Approximate values: calculated results with some random noise added.

The entry for As on Si's site next to Ge on Si's site in 4H-SiC (P63mc) records the approximate DFT (r2SCAN) minimum energy found with respect to the nearest pair for charge +1 and defect–defect distance 4.36 Å as 0.0 eV.
For the Si$_{0.5}$Ge$_{0.5}$/Si(111) heterostructure with an interfacial Ge or Si atom replaced by Sb (1.95×10¹⁴ per cm²) (remark: the alloy is an ordered stand-in), the E$_{seg}$ (relative to bulk Si$_{0.5}$Ge$_{0.5}$) expected from approximate hybrid DFT (HSE06) is -0.05 eV.
The migration barrier within the (0 0 1) plane obtained with approximate DFT (r2SCAN) for interstitial B diffusion in hexagonal BeO (P6$_3$mc, wurtzite, 1- charge state) is 0.56 eV.
The relative energy of the interface interstitial (main interface site as zero) obtained with approximate DFT (r2SCAN) for interstitial chlorine at the interface of Si$_{0.75}$Ge$_{0.25}$ grown on (001)-oriented silicon (1.69×10¹⁴ per cm²) (remark: the alloy is an ordered stand-in) is 0.0 eV.
According to approximate DFT (r2SCAN), the pair binding energy (energy cost of separating the pair) for (Vac$_{\mathrm{O}}$-Vac$_{\mathrm{Si}}$)′′′ formed from Vac$_{\mathrm{O}}^{•}$ + Vac$_{\mathrm{Si}}$′′′′ for a vacancy of O next to a vacancy of Si in ZrSiO4 (I41/amd) (remark: v_O–v_Si can rearrange into a lower defect; v_Si can rearrange into a lower defect) equals 3.25 eV.
Property: Schottky barrier Φ$_p$; system: a film of cubic HoRh (110) on cubic Mg$_2$GeO$_4$ (110) (remark: this method failed a lab check: a barrier's change between two metals on one substrate; 4f levels left out); approximate r2SCAN+rVV10 with HSE06 band edges value: 4.5 eV.
Q: What is the approximate hybrid DFT (HSE06) pair binding energy (energy cost of separating the pair) for neutral defects for the (Ge$_{\mathrm{Ga}}$–Hf$_{\mathrm{Ga}}$) defect complex in β-Ga$_2$O$_3$ (C2/m)? A: -0.69 eV.
System: HfS$_2$ monolayer in contact with Pt$_3$Sn (111) (remark: this method failed a lab check: a barrier's change between two contacts, against spectra); functional: approximate r2SCAN+rVV10 with HSE06 band edges; Schottky barrier Φ$_p$: about 2.3 eV.
Evaluating the migration energy barrier along the [1 0 1] direction for interstitial Fe diffusion in monoclinic ZrO$_2$ (P2$_1$/c, monoclinic, 3+ charge state, unpaired electrons: 3) (remark: If the spin changes on the way, to 5 unpaired electrons, the barrier in r2SCAN could be as low as 2.87 eV; If the spin changes on the way, to 5 unpaired electrons, the barrier in HSE06 could be as low as 2.59 eV) with approximate DFT (r2SCAN) gives about 3.53 eV.
The approximate PBE0 data give the (0/2+) level relative to the valence band maximum for Ti on Hf's site next to interstitial O in HfO2 (Pca21) as about 1.55 eV.
The approximate hybrid DFT (HSE06) value of the pair binding energy (energy cost of separating the pair) for neutral defects for the (Be$_{\mathrm{Si}}$–Be$_{\mathrm{Si}}$) defect complex in 4H-SiC (remark: Be_Si–Be_Si(0) may not be converged; Be_Si–Be_Si can rearrange into a lower defect) is 0.28 eV.
Within approximate hybrid DFT (HSE06), the pair binding energy (energy cost of separating the pair) for neutral defects for F on O's site next to F on O's site in MgO (Fm-3m) comes to about 0.50 eV.
